Estimates, from a fitted model

# ML-estimated band gap [eV]; ML-estimated thermal conductivity [W/(m K)]; ML-estimated melting point T_m [K]; ML-estimated static permittivity; ML-estimated Debye temperature [kelvins]
Ba8Al2PtO14: 2.38, 1.34, 1800, 16, 304
Fm-3m Mg0.98Co0.02O: 5.83, 26.6, 2800, 10, 932
Sb₂O₂.₄₄S₀.₅₆: 2.73, 1.99, 890, 23, 247
LiAl₀.₉₆Ga₀.₀₄W₂O₈: 4.13, 2.80, 1400, 14, 442
SrTi₀.₇₆Zr₀.₂₄O₃: 3.27, 4.49, 2200, 210, 513
Mg₀.₇Ni₀.₃TeMoO₆: 2.95, 1.64, 1100, 13, 350
monoclinic Ca1 O11 Ta2 V2 (Cm): 2.54, 2.65, 1700, 21, 389
I6 Se1 Tl2: 1.22, 0.433, 560, 15, 104
cubic cesium hexabromoselenate (Fm3̄m): 2.19, 0.500, 900, 7.7, 125
Cd₀.₇₁₂₅Hg₀.₀₃₇₅In₂.₁Ag₀.₂S₄: 1.97, 1.90, 1300, 14, 234
SmV₀.₄P₀.₆O₄: 3.73, 3.89, 1800, 11, 436
Ba1 Ni1 O5 Sc2: 2.31, 3.18, 2200, 21, 442
Mn1 S8 Sc4 Zn1: 2.13, 2.79, 1700, 14, 367
triclinic Ge1 Nb1 Rb1 S5 (P1̄): 1.78, 1.05, 1100, 17, 225
Rb₀.₁Tl₀.₉Se: 0.99, 0.342, 770, 27, 126
Gd₀.₉₈La₀.₀₀₀₂Eu₀.₀₀₉₈Tb₀.₀₁AlO₃: 7.11, 5.7, 2300, 19, 598
Fe2 O6 Sc1 Y1: 1.86, 5.0, 1900, 24, 561
Cu1 Ga3 K2 Te6: 1.06, 0.90, 960, 11, 174
Ba1 Na2 O21 Ta6 Ti2: 3.44, 1.54, 1800, 72, 421
Sm₁.₉₉Eu₀.₀₁O₂S: 4.42, 6.4, 2400, 14, 380
AsK₀.₉Na₀.₁O₂: 4.03, 1.41, 810, 7.5, 264
Ge1 K1 Te2: 1.26, 0.87, 800, 12, 150
Bi13 Cs9 O24: 2.89, 1.12, 1000, 17, 155
cubic Zn₀.₉₈Sr₀.₀₂S (F4̄3m): 3.62, 11.3, 1900, 9, 334
ScAs2BiO8: 3.72, 2.22, 1400, 23, 399
Hg1 S4 Sc2: 1.68, 2.05, 1600, 17, 255
Eu2NiO4: 2.64, 4.24, 1900, 16, 369
AgIn0.1Bi0.9SBr2: 1.65, 0.263, 750, 26, 148
Sb₂Se₁.₄S₁.₆: 1.40, 1.02, 810, 80, 191
B2 N4 Sr3: 3.49, 3.28, 1600, 12, 349
Sr2C5N8: 4.50, 4.45, 990, 6.9, 349
Cl1 Li10 N3: 2.55, 3.64, 1100, 9, 602